Crystal, Space group, System, Functional, Remark, Result
Ra2Nb2O7, Cmcm, -, ML-r2SCAN, -, mean electron effective mass 1.08 electron masses
amorphous Si82Sr18 oxynitride with 15% N, -, -, ML-r2SCAN+rVV10, a learned potential made the glass, formation energy -2.73 eV/atom
Pm-3n Nb3Pt(100) on P-62m SrAs(10-10), -, -, ML-r2SCAN+rVV10, this method failed a lab check, work of separation 2.40 J/m²
Cs2Gd4Cu4S9, C2/m, -, ML-r2SCAN, -, bulk modulus 57 GPa
amorphous Mg75Nb15Sb10, -, -, ML-r2SCAN+rVV10, a learned potential made the glass, density 3.07 g/cm³
KCu2SiSe4, I-42m, -, ML-HSE06+D3, -, formation energy -0.57 eV per atom
Li2(NO3)(N3), Pmn21, -, ML-HSE06, -, predicted band gap 3.80 eV
P-6m2 WN(10-10) on F-43m ZnSe(110), -, -, ML-r2SCAN+rVV10, this method failed a lab check, work of separation 0.34 J/m²
SrSb4O11, P6322, -, ML-r2SCAN+U+rVV10, -, shear modulus 69 GPa
Ca2Ti2As2Te, I4/mmm, -, ML-r2SCAN, -, bulk modulus 59 GPa
"film of TiRe(100) (Pm-3m) on BP(110) (F-43m), fit 2", -, -, ML-r2SCAN+rVV10 with HSE06 band edges, this method failed a lab check, electron barrier 1.20 eV
ZnMoO4, C2/c, (001) surface, ML-r2SCAN+rVV10, -, surface energy 0.57 J/m²